Estimates, from a fitted model

# ML-estimated fundamental gap [eV]; ML-estimated highest zone-centre phonon frequency [cm⁻¹]
Mg2PO0.06N2.94 5.16, 1100
BaFBi0.8Sb0.2S2 1.38, 380
Tl<sub>2</sub>Sn(PS<sub>3</sub>)<sub>2</sub> 2.30, 570
Mn<sub>0.96</sub>Ga<sub>0.04</sub>O 3.84, 360
AlSb<sub>0.96</sub>As<sub>0.04</sub> 1.63, 340
KSnN 1.44, 560
Y0.92Dy0.08SbPt 0.21, 190
YbLa<sub>2</sub>NiO<sub>6</sub> 1.86, 640
Sn<sub>2</sub>W<sub>0.4</sub>Te<sub>0.6</sub>O<sub>5</sub> 2.76, 880
Tl<sub>3</sub>Y<sub>0.25</sub>Sb<sub>0.75</sub>S<sub>3</sub> 1.72, 320
BeSnAs<sub>1.5</sub>Sb<sub>0.5</sub> 0.87, 540
Ag<sub>2</sub>GeS<sub>4</sub>Zn 2.54, 390
Li<sub>0.08</sub>K<sub>1.92</sub>PdO<sub>2</sub> 1.90, 560
Pb0.92Cs0.08I2 2.42, 110
RbInTe2P6Se15 1.86, 480
Zn0.94Sr0.06O 3.20, 580
CsCl<sub>0.5</sub>I<sub>0.5</sub> (space group Pm-3m, #221) 6.70, 95
Pr<sub>2</sub>Re<sub>2</sub>O<sub>7</sub> 0.90, 730
Gd<sub>3</sub>In<sub>3</sub>Cl<sub>2</sub>O<sub>8</sub> 3.85, 640
Ba<sub>2</sub>CaIn<sub>2</sub>O<sub>6</sub> 3.27, 650
Zn2SiSnP4 1.93, 470
Li<sub>0.5</sub>Zn<sub>1.09</sub>Ge<sub>0.91</sub>Ga<sub>0.5</sub>N<sub>3</sub> 2.94, 820
Cd0.2Zn0.8Al2S4 3.71, 450
Ba<sub>2</sub>SiSe<sub>4</sub> 3.00, 430